Rough figures, taken from calculations and perturbed at random.

We report the approximate HSE06 (2+/0) thermodynamic transition level above the valence band edge for a hydrogen interstitial next to a nitrogen interstitial in monoclinic hafnia (remark: H_i–N_i can rearrange into a lower defect) as about 1.5 eV.
We report the approximate r²SCAN (2+/0) thermodynamic transition level above the valence band edge for oxygen replacing nitrogen next to a fluorine interstitial in wurtzite gallium(III) nitride (P63mc) (remark: O_N–F_i(+2) can rearrange into a lower defect) as about -0.79 eV.
For the (1+/1−) thermodynamic transition level above the valence band edge for a hydrogen interstitial in cubic gallium antimonide (remark: the host may rearrange around H_i(-1)), the approximate r²SCAN value is about 0.40 eV.
Next is a lattice vacancy in cubic diamond (carbon), where approximate r²SCAN puts the acceptor ionization energy (0/1−) at about 1.62 eV.
The (1+/2−) thermodynamic transition level above the valence band edge obtained with approximate HSE06 for a missing oxygen atom next to a missing titanium atom in rutile titania (P42/mnm) (remark: sensitive to the host's soft mode; the host may rearrange around v_O–v_Ti(+1)) is 0.45 eV.
In approximate HSE06, the (2+/1+) thermodynamic transition level above the valence band edge associated with Ge on Ga's site next to N on O's site in beta-Ga2O3 (C2/m) is about 0.60 eV.
The approximate r²SCAN result for the (3+/2+) thermodynamic transition level above the valence band edge of nitrogen replacing oxygen next to a missing zinc atom in InGaZnO4 (IGZO) (P2/m, chemically ordered alloy) (remark: N_O–v_Zn(+3) can rearrange into a lower defect; the host may rearrange around N_O–v_Zn(+3); N_O–v_Zn(+2) can rearrange into a lower defect; the host may rearrange around N_O–v_Zn(+2); N_O–v_Zn can rearrange into a lower defect) is 0.0 eV.
The approximate r²SCAN functional places the (1−/2−) thermodynamic transition level above the valence band edge for selenium replacing phosphorus next to a missing indium atom in ZB indium(III) phosphide (remark: Se_P–v_In can rearrange into a lower defect) at about 0.17 eV.
Entry for F on O's site next to In on Zn's site in wurtzite ZnO (P63mc): approximate PBE0 (2+/0) thermodynamic transition level above the valence band edge = about 2.94 eV.
